These calculated values have been blurred a little, so none is exact.

Q: What is the approximate r²SCAN peak energy of the highest guest-atom jump for vacancy-mediated germanium diffusion on the iridium sublattice in Ir? A: about 0.03 eV.
Evaluating the peak energy of the highest guest-atom jump for Ru migration by the vacancy mechanism in TiC (Fm-3m, rock-salt, on Ti's site, paired with a vacancy of Ti) (remark: The search reached its limit of time before it had tried every likely hop, so a lower path is likelier than usual; The C atoms round a vacancy of Ti can bond to each other in many ways, of which a search meets only some) with approximate r²SCAN gives 5.01 eV.
Based on approximate r²SCAN, the peak energy of the highest guest-atom jump for vacancy-mediated boron diffusion on the gallium sublattice in GaN (3- charge state) is estimated at 2.40 eV.
Within approximate r²SCAN, the peak energy of the highest guest-atom jump for vacancy-mediated chromium diffusion on the nickel sublattice in orthorhombic NiSi comes to about 1.76 eV.
